Estimated by a model fitted to DFT

[ML-predicted DFT (r2SCAN)] SiC (space group F-43m), Fe migration by the interstitial mechanism, 3C, charge +3: migration barrier = 3.01 eV
[ML-predicted DFT (r2SCAN)] monoclinic hafnium oxide, N interstitial migration, q=-1: migration barrier = 1.91 eV
[ML-DFT (r2SCAN)] ZrN (space group Fm-3m), Cr migration by the vacancy mechanism, rock-salt, on N's site, paired with a vacancy of N: migration barrier = 3.76 eV
[surrogate hybrid DFT (HSE06)] SnO (space group P4/nmm), Mo migration by the interstitial mechanism, tetragonal, charge +3: migration barrier = 1.26 eV
[ML-predicted DFT (r2SCAN)] BeO (space group P63mc), Zr migration by the interstitial mechanism, wurtzite, charge +4: migration barrier = 2.67 eV
[ML-DFT (r2SCAN)] fluorite-type calcium fluoride, Ge interstitial migration, q=-2: migration barrier = 0.95 eV
[ML-predicted DFT (r2SCAN)] SnO2 (space group P42/mnm), Zr migration by the interstitial mechanism, rutile, charge +2: migration barrier = 1.5 eV
[ML-predicted DFT (r2SCAN)] zinc-blende ZnS, V_Zn-mediated Nb_Zn diffusion, q=-2: migration barrier = 1.7 eV